# Values estimated by a neural network for possibly hypothetical materials (not calculations)

According to ML-r²SCAN, non-crystalline Mg0.66Si0.29Al0.05O1.32 (remark: a learned potential made the glass) has a predicted gap with tail states of 3.98 eV.
At the ML-r²SCAN level, Cs2KTlF6 (Fm-3m, #225) shows an electron effective mass m* of 0.80 mₑ.
At the ML-r²SCAN level, a neutral vacancy on the Cr sublattice (V_{Cr}) in TiMnAl5Cr2CuSe14 (R3, #146) (under chromium-rich conditions) shows a formation enthalpy of 2.72 eV.
At the ML-r2SCAN+rVV10 level, non-crystalline In0.07As0.31Se0.14S0.48 (remark: a learned potential made the glass) shows a material density of 3.61 g/cm³.
At the ML-r2SCAN+rVV10 level, palladium disulfide (C2/c, #15) shows a shear modulus of 37.2 GPa.
According to ML-r2SCAN+rVV10, Pt3Sn(111) on LiTaO3(11−20) (lithium niobate structure) (remark: this method failed a lab check) has an ideal work of separation of 1.15 J/m2.
According to ML-r2SCAN+U, Ba5FeMo4O15 (P1, #1) has an electron effective mass m* of 4.0 mₑ.
At the ML-r²SCAN level, Br-doped Ag at 450 K shows a ΔG_seg (bulk → GB) of -0.57 eV.
According to ML-r2SCAN+rVV10 with HSE06 band edges, hexagonal CuAlO2(10-10) deposited on BP(110), coincidence cell 2 has a valence band offset ΔE_v (positive if lower in BP) of -0.90 eV.
At the ML-r2SCAN+rVV10 level, a neutral vacancy on the S sublattice (V_{S}) in Na5TlS4 (P21/m, #11) (under sulfur-rich conditions) shows a formation enthalpy of 1.44 eV.
At the ML-r2SCAN+rVV10 level, RbNa2InBr4 (P2/m, #10) shows an effective mass of holes of 1.98 mₑ.
At the ML-r²SCAN level, the (10-17) face of Sc2SiO (R-3m, #166) shows a γ_surf of 0.95 J/m2.